Compound & Theory & Remark & Result \\
\hline
Al3Fe on top of a-HfSiO4 & ML-r²SCAN & a learned potential made the glass; this method failed a lab check & effective work function 3.93 eV \\
interface of Si0.8125Ge0.1875 with Si grown on Si0.5Ge0.5(001) & ML-HSE06 with spin–orbit coupling & this method failed a lab check & band offset CBM(Si) − CBM(Si0.8125Ge0.1875) -0.15 eV \\